Compound & Space group & Case & Theory & Remark & Result \\
\hline
LiPF6·3H2O & P6_3mc & - & ML-r²SCAN and r²SCAN+rVV10 & - & εs 4.36 \\
bilayer PCl3 & - & - & ML-r²SCAN+rVV10 & this method failed a lab check & work of separation 0.152 J/m² \\
Sr6Y2Ga4O15 & C2 & Mg_Ga center & ML-r²SCAN with HSE06 band edges & further charges may be stable & (+1/0) CTL above the VBM 0.85 eV \\
Sr20Ta8O39 (0 0 1) & P1 & - & ML-r2SCAN meta-GGA & - & surface energy per unit area 0.64 J/m² \\
Sr3CaH4F4 (1 1 0) & P4_122 & - & ML-r2SCAN meta-GGA & - & valence band maximum below the vacuum level 5.00 eV \\
Tb4Co2Sn7Ge & Amm2 & - & ML-r2SCAN meta-GGA & - & compression modulus 77 GPa \\
amorphous MgSiYOx (Mg:Si:Y = 37:32:31) & - & - & ML-r2SCAN meta-GGA & a learned potential made the glass & predicted energy gap including band tails 4.35 eV \\
HfN(100)/SnS2 monolayer & - & - & ML-r²SCAN+rVV10 & - & unrelaxed work of separation W_sep 3.77 J/m² \\
KIr3O6 & P63/m & - & ML-r2SCAN meta-GGA & - & predicted energy band gap 0.00 eV \\
Hf(10-10) on top of Ca2SiO4(010), fit 2 & - & - & ML-r²SCAN+rVV10 with HSE06 band edges & this method failed a lab check & electron injection barrier 1.17 eV \\
Ta(110) in contact with LaAlO3(10−10) & - & - & ML-r²SCAN+rVV10 with HSE06 band edges & - & electron injection barrier 1.38 eV \\
Cd4MgSe5 & Cmc21 & (010) surface & ML-r²SCAN+rVV10 & - & valence band maximum below the vacuum level 6.17 eV \\